Approximate values: calculated results with some random noise added.

For reference, the approximate HSE transition level above valence band (+6/+4) for C on O's site next to La on Al's site in alpha-Al2O3 (R-3c) (remark: C_O–La_Al(+6) may not be converged; C_O–La_Al(+4) may not be converged; the host may rearrange around C_O–La_Al(+4); the host may rearrange around C_O–La_Al(+6)) is about 1.30 eV.
This section concerns a nearest-neighbor V$_{La}$–F$_{O}$ pair in hexagonal La$_2$O$_3$ (remark: F_O–v_La can rearrange into a lower defect), whose transition level above valence band (-3/-4) in approximate r²SCAN is 4.84 eV.
At the approximate r²SCAN level, the transition level above valence band (+5/+4) for a N$_{O}$ center in tetragonal GeO$_2$ (remark: N_O(+5) can rearrange into a lower defect; N_O(+5) may not be converged; the host may rearrange around N_O(+4); the host may rearrange around N_O(+5)) is about -0.95 eV.
Method: approximate r²SCAN; property: transition level above valence band (-1/-2); structure: a nearest-neighbor Ti$_{Al}$–Mg$_{Al}$ pair in corundum (Al$_2$O$_3$); value: 5.4 eV.
In the approximate HSE description of a nearest-neighbor O$_{As}$–Ga$_{As}$ pair in zinc blende GaAs, the transition level above valence band (0/-1) is 0.94 eV.
Note on a nearest-neighbor O$_{i}$–Mo$_{In}$ pair in cubic In$_2$O$_3$: transition level above valence band (+1/0) with approximate r²SCAN is about 1.7 eV.
In the approximate r²SCAN description of Li on Be's site in wurtzite BeO (P63mc), the transition level above valence band (+1/0) is 0.08 eV.
In the case of a nearest-neighbor N$_{B}$–C$_{B}$ pair in hexagonal BN, the transition level above valence band (+1/0) from approximate HSE is 3.11 eV.
